Estimated by a model fitted to DFT

Formula & Theory & Remark & Work of separation [J/m²] \\
\hline
YAg (100) [Pm$\bar{3}$m] on top of silver bromide (100) [Fm$\bar{3}$m] & ML-r2SCAN+rVV10 & this method failed a lab check: work of separation & 2.15 \\